Machine-learning estimates, not calculations

| crystal | theory | remark | ideal work of separation [J/m²] |
|---|---|---|---|
| P4/mmm MnPt(101) on Pm-3m PrMg(111) | ML-r2SCAN+rVV10 | - | 3.01 |
| orthorhombic Sc₂Te₃(001) covered by WC-type MoP(101̄1) | ML-r2SCAN+rVV10 | this method failed a lab check: work of separation | 1.5 |
| P4/nmm ZrSiS(001) on P-43m Cu3TaS4(100) | ML-r2SCAN+rVV10 | this method failed a lab check: work of separation | 0.57 |
| P63/mmc Mg(10-10) on F-43m BN(110) | ML-r2SCAN+rVV10 | this method failed a lab check: work of separation | 0.91 |
| cubic AlAs(111)B covered by hexagonal WS₂(0001) | ML-r2SCAN+rVV10 | - | 0.47 |
| tetragonal TiAl₃(112) covered by hexagonal NdGa₂(101̄1) | ML-r2SCAN+rVV10 | - | 2.31 |
| P63/mmc CuScO2(11-20) on P42/mbc PdSe(001) | ML-r2SCAN+rVV10 | - | 1.06 |
| cubic KZnF₃(110) covered by cubic GaAs(110) | ML-r2SCAN+rVV10 | - | 0.83 |